# Properties predicted by machine learning for materials that may not exist

amorphous Si21.9Sr21.9O37.1N19.1
functional: ML-r²SCAN
remark: a learned potential made the glass
energy of formation (E_form): -2.46 eV/atom

RuS2(100) (Pa-3) contacted by SrMg(110) (Pm-3m)
functional: ML-r2SCAN+rVV10 with HSE06 band edges
remark: this method failed a lab check
barrier height Φ_Bn: 0.13 eV

FeMnSi2O6 (0 1 0) surface (C2/c, No. 15), from the bulk band edges
functional: ML-r2SCAN+U
VBM depth below vacuum: 5.74 eV

AlNi4Zr (1 1 0) surface (F-43m, No. 216)
functional: ML-r²SCAN
vacuum work function: 4.28 eV

amorphous Si22Sb15As9Se32Te22
functional: ML-r2SCAN+D3
remark: a learned potential made the glass
energy of formation (E_form): -0.14 eV/atom

Zn2CaSrF2 (P-3m1, No. 164)
functional: ML-r²SCAN
predicted band-gap energy: 0.00 eV

amorphous Si-Y-Al-O (cation ratio Si:Y:Al = 64:19:17)
functional: ML-r²SCAN
remark: a learned potential made the glass
energy of formation (E_form): -3.11 eV/atom

CaSc4Ge3O13 (P63)
functional: ML-r²SCAN
remark: without LO-TO splitting
maximum zone-center phonon frequency (no LO-TO splitting): 867 1/cm

GdTaO4(010) (P2/c)/GeTe(11-20) (R3m) heterointerface
functional: ML-r2SCAN+rVV10 with HSE06 band edges
remark: 4f levels left out
VBO (film − the substrate): -3.96 eV

amorphous Ta0.6Sn0.4O2.3 on 4H-SiC
functional: ML-r2SCAN with hybrid band edges
remark: a learned potential made the glass; this method failed a lab check
ΔE_c (insulator relative to the semiconductor): -0.10 eV

AgThAsSe (R-3m, No. 166)
functional: ML-r²SCAN
shear modulus G: 19.5 GPa

Re(0001) bonded to C54-type TiSi2(111)
functional: ML-r2SCAN+rVV10
remark: this method failed a lab check
ideal work of separation: 4.11 J m-2

film of Sr5Ge3 on Ge(110)
functional: ML-r²SCAN
interface energy: 0.24 J m-2

ordered PdSe0.5S0.5 (0 0 1) surface (I4/mmm, No. 139)
functional: ML-BEEF-vdW, on RPBE's structures
adsorption energy ΔE_O calculated with the BEEF-vdW functional: 1.73 eV

Zn(0001) bonded to Na2O(111)
functional: ML-r2SCAN+rVV10 with HSE06 band edges
barrier height Φ_Bn: 1.70 eV

Mo4Co (I4/m, No. 87)
functional: ML-r²SCAN
shear modulus G: 112 GPa